Calculated results with some random noise added

ordered Si₀.₅Ge₀.₅ in F4̄3m, Bᵢ migration, ordered zinc-blende, 1- charge state | approximate r²SCAN | three-dimensional migration energy 0.96 eV
zirconia (ZrO₂) in P2₁/c, Niᵢ migration, monoclinic, 2+ charge state | approximate r²SCAN (remark: At the highest saddle the closed shell isn't the lowest electronic state; If the spin changes on the way, to 2 unpaired electrons, the barrier in r2SCAN could be as low as 3.06 eV; If the spin changes on the way, to 2 unpaired electrons, the barrier in HSE06 could be as low as 2.79 eV) | energy barrier for migration within the (1 0 0) plane 3.82 eV
HfSiO4 in I41/amd, Al migration by the interstitial mechanism, zircon-type, charge +3 | approximate r²SCAN | migration energy barrier along the [0 0 1] direction 0.74 eV
zinc sulfide (ZnS) in F4̄3m, Ni–vacancy pair moving on the Zn sublattice, zinc-blende, 2- charge state, unpaired electrons: 2 | approximate r²SCAN | three-dimensional migration energy 1.1 eV
GeO2 in P3121, Cu migration by the interstitial mechanism, α-quartz, charge +2, unpaired electrons: 1 | approximate r²SCAN | migration energy barrier along the [0 0 1] direction 0.06 eV
zinc oxide (ZnO) in P6₃mc, Fᵢ migration, wurtzite, 1- charge state | approximate HSE | energy barrier for migration within the (0 0 1) plane 1.33 eV
strontium titanate (SrTiO₃) in I4/mcm, Mnᵢ migration, tetragonal, 3+ charge state, unpaired electrons: 4 | approximate r²SCAN | three-dimensional migration energy 1.85 eV
tin monoxide (SnO) in P4/nmm, Geᵢ migration, tetragonal, neutral charge state | approximate HSE | energy barrier for migration within the (0 0 1) plane 0.44 eV
zinc telluride (ZnTe) in F4̄3m, P–vacancy pair moving on the Te sublattice, zinc-blende, 1- charge state | approximate r²SCAN | three-dimensional migration energy 2.76 eV
zinc selenide (ZnSe) in F4̄3m, Cl–vacancy pair moving on the Se sublattice, zinc-blende, 1+ charge state | approximate HSE | three-dimensional migration energy 2.24 eV
AlN in P63mc, Sb migration by the interstitial mechanism, wurtzite, charge -1 | approximate r²SCAN (remark: r2SCAN's barrier changed by +0.52 eV from the smaller supercell to the larger, so it may not be converged in the cell's size) | energy barrier for migration within the (0 0 1) plane 2.19 eV
gallium oxide (Ga₂O₃) in C2/m, Be–vacancy pair moving on the Ga sublattice, β-phase, 4- charge state | approximate r²SCAN (remark: The guest and the vacancy have formal charges of one sign, so they may repel, and be kept together only by the definition) | migration energy barrier along the [0 0 1] direction 1.79 eV
iridium (Ir) in Fm3̄m, Ag–vacancy pair moving on the Ir sublattice, fcc | approximate r²SCAN | three-dimensional migration energy 2.51 eV
calcium fluoride (CaF₂) in Fm3̄m, Cd–vacancy pair moving on the Ca sublattice, fluorite-type, 2- charge state | approximate HSE | three-dimensional migration energy 2.38 eV
tin dioxide (SnO₂) in P4₂/mnm, Taᵢ migration, rutile, 3+ charge state | approximate r²SCAN (remark: At the lowest form or the saddle a carrier is only weakly bound, and spreads over much of the supercell) | energy barrier for migration within the (0 0 1) plane 1.56 eV
gold (Au) in Fm3̄m, Ta–vacancy pair moving on the Au sublattice, fcc | approximate r²SCAN | three-dimensional migration energy 1.47 eV